Surrogate-model predictions

We ran estimated r²SCAN+rVV10 on a film of HfB2(0001) on TaC(100) and found that its W_sep is 4.23 J m-2.